Formula & Symmetry & Case & Functional & Result \\
\hline
Ge6Pt5 & Immm & (001) surface & ML-r2SCAN+rVV10 & work function 4.72 eV \\
magnesium titanium tantalum nitride (Mg₂TiTaN₄) & P2/m & - & ML-r²SCAN & rigidity modulus 171 GPa \\
K4Na2AsP & P-6m2 & - & ML-r2SCAN+rVV10 & predicted band gap 0.61 eV \\
dysprosium silver carbide (DyAgC₂) & Pnma & (001) facet & ML-r²SCAN & surface formation energy 1.05 J/m2 \\